Wherever a method is named below, the value is a machine-learned estimate of what it would give, not a calculation or measurement. Some random noise has been added.

The surrogate HSE06 value of the pairwise binding energy for the Ge-on-Be substitution with one W atom in an interstitial position as its nearest neighbour in wurtzite BeO (remark: all defects neutral) is 0.0 eV.
Within the surrogate HSE06 approximation, the cumulative binding energy for a single AlB3V defect in germanium (remark: all defects neutral) takes the value 0.1 eV.
Our surrogate r2SCAN estimate of the separation energy per unit area (after relaxation, impurity kept on the side that minimizes the energy) for the NiAl(110)-on-molybdenum disilicide-type WSi2(001) interface carrying Cl at a coverage of 0.36 ML (remark: not checked against measurements) is 0.1 J/m2.
When a single Li interstitial trapped by a monovacancy with one B substituted in its first shell in Ge (Fd-3m) (remark: all defects neutral) is treated with surrogate HSE06, the stepwise interstitial binding energy is 2.5 eV.
For the defect-pair binding energy of Ti substituting for W adjacent to the Br-on-Se substitution in WSe2 (P63/mmc) (remark: all defects neutral), surrogate HSE06 yields 1.46 eV.
Estimated pairing energy (isolated neutral defects minus neutral pair, positive if bound) for interstitial Zn taken up by a vacancy left by a missing Ge atom in SiGe, ordered as zinc blende (the real alloy is random) (surrogate HSE06): 4.0 eV.
With the surrogate r2SCAN functional, the minimum segregation energy (interface minus semiconductor interior, at the most favourable site) for an interstitial Al atom at the plane of contact between HfW2 and Si(110) (remark: an idealized interface) works out to about -2.3 eV.
For a single Al interstitial at the buried interface of TaPt3 (relaxed from COD 1523695)-covered Si(110) (remark: an idealized interface), the surrogate r2SCAN interfacial segregation energy (energy at the preferred interface site, taking the semiconductor interior as zero) is about -3.4 eV.
For the nearest-neighbour pair of a single Al vacancy and a single Ni atom replacing Al in AlAs (F-43m), surrogate HSE06 gives the neutral binding energy (referenced to the two isolated neutral defects, positive if pairing is favoured) as 0.25 eV.
The value we adopt for the surrogate r2SCAN relaxed separation energy per unit area of the La(111)-on-B-ended CuAl2-type Ta2B(001) interface carrying 14.2 atoms/nm² of S (remark: not checked against measurements) is 0.1 J/m².
